Estimates for ideal, clean interfaces

Calculations on face-centered cubic Pt (111) on top of rhombohedral As (0001) with estimated r2SCAN+rVV10 yield a W_sep of 2.14 J/m2.